At the ML-r²SCAN level, Gd2Rh3Ag (space group #164) shows an elastic shear modulus of 37.3 GPa.
According to ML-r²SCAN, LiLa2Si5SnIr3 (space group #15) has an elastic shear modulus of 60 GPa.
According to ML-r²SCAN+rVV10, Sr3Zr4Bi4 (space group #71) has an elastic shear modulus of 27.2 GPa.
At the ML-r²SCAN+rVV10 level, La21Sc3Al7GaO8 (space group #25) shows an elastic shear modulus of 34.2 GPa.